Machine-learning estimates, not calculations

ML-predicted r2SCAN predicts that Cu(i) with charge +2 in rock-salt MgO has a diffusion barrier of 0.86 eV.

ML-estimated HSE06 gives an extra H atom between lattice sites next to a single Fe atom replacing Zr in HfZrO4 (space group Pc) (an ordered alloy) a binding energy (positive if they attract) (Fe_Zr(-3) + H_i(-1) → Fe_Zr–H_i(-4)) of -0.02 eV.

estimated HSE06 predicts that C_i(-2) in orthorhombic Si2N2O has a migration enthalpy of 1.97 eV.

ML-estimated HSE06 gives S on the C sublattice with K occupying one C site as its nearest neighbour in 4H-SiC (space group P63mc) an energy released by the reaction K_C(0) + S_C(+2) → K_C–S_C(+2) of 0.7 eV.

ML-HSE06 predicts that a complex of the Fe_Hf substitutional defect and one O atom in an interstitial position at nearest-neighbour separation in monoclinic HfO2 (space group P21/c) has a binding energy (attraction positive) for Fe_Hf(0) + O_i(+2) → Fe_Hf–O_i(+2) of 0.54 eV.

ML-predicted HSE06 gives the +3 state of interstitially diffusing Br in WS2 (space group P63/mmc) (bulk 2H) a migration barrier of 1.06 eV.

ML-predicted HSE06 predicts that Se on O's site next to interstitial Ti in rutile TiO2 (remark: shallow levels aren't counted) has an energy of the +1/0 transition above the valence band top of 3.28 eV.

ML-HSE06 gives an iron interstitial beside antimony on the silicon site in diamond cubic Si (space group Fd-3m) a defect-pair binding energy for Sb_Si(+1) + Fe_i(+1) → Sb_Si–Fe_i(+2) of -0.4 eV.

surrogate r2SCAN predicts that Sb atom at an interstitial site with charge -1 in WSe2 (space group P63/mmc) (bulk 2H) has a rate-limiting migration barrier of 1.23 eV.

estimated HSE06 gives a vacancy of N next to a vacancy of N in wurtzite GaN (space group P63mc) an energy released by the reaction v_N(+1) + v_N(+3) → v_N–v_N(+4) of -0.88 eV.

estimated HSE06 predicts that W on interstitial sites, q = +2 in Ge (space group Fd-3m) (diamond-cubic) has a migration barrier of 1.23 eV.

ML-estimated HSE06 gives the nearest-neighbour configuration of one F atom in place of a host O atom and the Zn_La substitutional defect in hexagonal La2O3 a binding energy (positive if they attract) (between neutral defects) of 4.61 eV.